Estimates for ideal, clean interfaces

Crystal  Method  Remark  Work of separation W_sep [J m-2]
Pm-3m LaPd3(110) on Pm-3n V3Sb(110)  ML-estimated r2SCAN+rVV10  -  4.2
Pd(111) on LaGaO3(100) (orthorhombic perovskite structure)  ML-estimated r2SCAN+rVV10  this method failed a lab check: a work of adhesion's change between two substrates  1.4
ScS(100)/AlSb(110) interface  ML-estimated r2SCAN+rVV10  this method failed a lab check: work of separation  0.6
Zr5Te4(100)/LiBr(110) interface  ML-estimated r2SCAN+rVV10  this method failed a lab check: work of separation  0.6
V2AlC(0001)/CaAg(111) interface  ML-estimated r2SCAN+rVV10  -  2.5
I4/mcm Ba3SiO5(001) on Cmcm CaPtO3(110)  ML-estimated r2SCAN+rVV10  -  1.4
MoN(10−11) with a Pt(001) overlayer  ML-estimated r2SCAN+rVV10  this method has passed no lab check, and failed one on pairs that react  3.7
Cu3Sn(001)/SrBi2Ta2O9(100) interface  ML-estimated r2SCAN+rVV10  this method failed a lab check: work of separation  0.8